Estimated by a model fitted to DFT

{"compound": "monoclinic HfO2", "system": "N-on-O substitution next to a single N interstitial", "method": "surrogate HSE06", "remark": "shallow levels aren't counted", "transition level above valence band (+4/+2) [eV]": 1.02}
{"compound": "4H-SiC", "space_group": "P63mc", "system": "complex of a single Ba atom replacing Si and the P_C substitutional defect at nearest-neighbour separation", "method": "ML-predicted HSE06", "remark": "shallow levels aren't counted", "location of ε(+1/0) above the valence band edge [eV]": 1.17}